Estimated by a model fitted to DFT

{"formula": "cubic TaIr3(100) on top of rhombohedral PdCoO2(01-15)", "xc": "surrogate r2SCAN+rVV10", "ideal work of separation (W_sep) [J/m²]": 4.17}
{"formula": "chalcopyrite CaGeN2(001) on top of orthorhombic Y3TaO7(010)", "xc": "surrogate r2SCAN+rVV10", "ideal work of separation (W_sep) [J/m²]": 1.98}
{"formula": "orthorhombic FeB(001) on top of hexagonal Mg(10-10)", "xc": "surrogate r2SCAN+rVV10", "ideal work of separation (W_sep) [J/m²]": 2.18}
{"formula": "hexagonal Ti2AlC(0001) on top of monoclinic BiVO4(010)", "xc": "surrogate r2SCAN+rVV10", "remark": "this method failed a lab check: work of separation", "ideal work of separation (W_sep) [J/m²]": 3.97}
{"formula": "P63/mmc Hf(10-11) on Fm-3m PbS(111)", "xc": "surrogate r2SCAN+rVV10", "remark": "this method failed a lab check: work of separation", "ideal work of separation (W_sep) [J/m²]": 2.17}
{"formula": "I4/mcm Hf2Si(101) on Pm-3m HoTl(110)", "xc": "surrogate r2SCAN+rVV10", "ideal work of separation (W_sep) [J/m²]": 2.57}
{"formula": "P63/mmc Os(0001) on I4/mmm WSi2(001)", "xc": "surrogate r2SCAN+rVV10", "ideal work of separation (W_sep) [J/m²]": 4.38}
{"formula": "rutile IrO2(110) on top of trigonal SnS2(0001)", "xc": "surrogate r2SCAN+rVV10", "remark": "this method failed a lab check: work of separation", "ideal work of separation (W_sep) [J/m²]": 0.4}
{"formula": "Pm-3m ScPt(110) on Pna21 ZnGeN2(010)", "xc": "surrogate r2SCAN+rVV10", "remark": "this method failed a lab check: work of separation", "ideal work of separation (W_sep) [J/m²]": 2.7}
{"formula": "cubic RuAl(110) on top of tetragonal GeO2(110)", "xc": "surrogate r2SCAN+rVV10", "remark": "this method failed a lab check: work of separation", "ideal work of separation (W_sep) [J/m²]": 1.44}
{"formula": "V(110) coating on CaSnO3(001)", "xc": "surrogate r2SCAN+rVV10", "remark": "this method failed a lab check: a work of adhesion's change between two substrates", "separation work [J/m²]": 4.47}
{"formula": "P63/mmc AuSn(0001) on P63/mmc Re(0001)", "xc": "surrogate r2SCAN+rVV10", "ideal work of separation (W_sep) [J/m²]": 2.97}
{"formula": "C15 HfMo2(100) on top of tetragonal NbAs(001)", "xc": "surrogate r2SCAN+rVV10", "ideal work of separation (W_sep) [J/m²]": 4.74}
{"formula": "orthorhombic AlGaN2(100) [wurtzite (11-20)] on top of orthorhombic Ca2Sn(001)", "xc": "surrogate r2SCAN+rVV10", "ideal work of separation (W_sep) [J/m²]": 1.49}
{"formula": "fcc Ag(111) on top of orthorhombic PtGe2(010)", "xc": "surrogate r2SCAN+rVV10", "ideal work of separation (W_sep) [J/m²]": 1.81}
{"formula": "Fm-3m PtSn2(111) on Fd-3m LaRh2(111)", "xc": "surrogate r2SCAN+rVV10", "ideal work of separation (W_sep) [J/m²]": 2.18}
{"formula": "orthorhombic MoP2(010) on top of orthorhombic GdAlO3(001)", "xc": "surrogate r2SCAN+rVV10", "remark": "this method failed a lab check: work of separation", "ideal work of separation (W_sep) [J/m²]": 0.66}
{"formula": "hexagonal AuSn(10-10) on top of orthorhombic GeS(100)", "xc": "surrogate r2SCAN+rVV10", "remark": "this method failed a lab check: work of separation", "ideal work of separation (W_sep) [J/m²]": 0.48}
{"formula": "CsCl-type NdHg(110) on top of tetragonal AgAlS2(110)", "xc": "surrogate r2SCAN+rVV10", "remark": "this method failed a lab check: work of separation", "ideal work of separation (W_sep) [J/m²]": 1.43}
{"formula": "Au(111) on ZnF2(110) (rutile structure)", "xc": "surrogate r2SCAN+rVV10", "remark": "this method failed a lab check: a work of adhesion's change between two substrates", "separation work [J/m²]": 0.47}
{"formula": "P4/mmm MnIr(110) on P63/mmc V2AlC(10-10)", "xc": "surrogate r2SCAN+rVV10", "ideal work of separation (W_sep) [J/m²]": 3.19}
{"formula": "P6/mmm ScB2(0001) on R-3m GaGeTe(0001)", "xc": "surrogate r2SCAN+rVV10", "remark": "this method failed a lab check: work of separation", "ideal work of separation (W_sep) [J/m²]": 1.2}
{"formula": "P6/mmm TaB2(10-11) on Fm-3m ZrB12(110)", "xc": "surrogate r2SCAN+rVV10", "ideal work of separation (W_sep) [J/m²]": 2.97}
{"formula": "P4/mmm FeNi(101) on P-3m1 Sc2C(10-10)", "xc": "surrogate r2SCAN+rVV10", "ideal work of separation (W_sep) [J/m²]": 2.53}